Estimates, from a fitted model

Columns: ML-estimated Debye temperature [kelvins]; ML-estimated formation energy [eV atom⁻¹]
Y0.92Er0.08Mn2Ge2: 353 -0.56
Nb0.8B2Mo0.2: 839 -0.67
Mg4Mn6Pd7: 277 -0.47
Nb3GeSe6: 263 -0.9
Au0.6Pd0.4Te2: 181 -0.15
Ba0.42Ni4Sb7.72Sn4.28: 269 -0.26
Nb1.1Mn1.9: 410 -0.15
Mo0.21V0.79: 364 -0.07